Surrogate-model predictions

[estimated r2SCAN] In2O3, interstitial Y, q = +3, bixbyite: diffusion barrier = 1.71 eV
[ML-HSE06] 4H-SiC in P63mc, Cr occupying one C site as a nearest neighbour of Ti at a site normally held by Si (remark: shallow levels aren't counted): -1/-2 thermodynamic level (from VBM) = 3.11 eV
[estimated HSE06] 2H-MoS2 in P63/mmc, Be_Mo-V_Mo complex: binding energy (positive if they attract) (Be_Mo(0) + v_Mo(-1) → Be_Mo–v_Mo(-1)) = 1.79 eV
[surrogate HSE06] baddeleyite (ZrO2), nearest-neighbor pair of interstitial Ni and Si in place of one Zr atom (remark: shallow levels aren't counted): +3/+2 level, VBM-referenced = 1.07 eV
[ML-estimated HSE06] sapphire (Al2O3), Zn_Al-C_i complex: binding energy (positive if they attract) (Zn_Al(-1) + C_i(-1) → Zn_Al–C_i(-2)) = -0.04 eV
[surrogate HSE06] β-Ga2O3, nearest-neighbour pair of a single Cl atom replacing O and As on the O sublattice: energy gain upon As_O(+1) + Cl_O(+1) → As_O–Cl_O(+2) = -0.06 eV
[ML-estimated HSE06] zinc-blende GaP in F-43m, Mg on Ga's site next to interstitial Be: binding energy (positive if they attract) (Mg_Ga(-1) + Be_i(0) → Mg_Ga–Be_i(-1)) = 0.2 eV
[ML-predicted HSE06] wurtzite ZnO, complex of interstitial Co and interstitial Li at nearest-neighbour separation (remark: shallow levels aren't counted): transition level for +3/+2 relative to the VBM = 0.8 eV
[ML-estimated HSE06] m-HfO2, W_Hf substitutional defect and one Cu atom in an interstitial position side by side: neutral-state association energy = 0.96 eV
[ML-estimated HSE06] HfZrO4 in Pc, one W atom in place of a host Zr atom and Sr on the Hf sublattice on neighbouring sites, an ordered alloy: binding energy of the -3 complex = -0.1 eV
[ML-predicted HSE06] zinc-blende InP, C_In-Cu_i pair: complex binding energy, C_In(-1) + Cu_i(+1) → C_In–Cu_i(0) = 1.15 eV
[ML-r2SCAN] GaN, Cr_i carrying total charge +2, wurtzite: rate-limiting migration barrier = 1.36 eV